Approximate values from a learned model for materials that may not exist (not calculations)

When a single Fe ↔ Mg site swap in MgFeGe (P-62m, no. 189) (charge: 0) is calculated with ML-r²SCAN, the formation energy of a close antisite pair is 1.12 eV.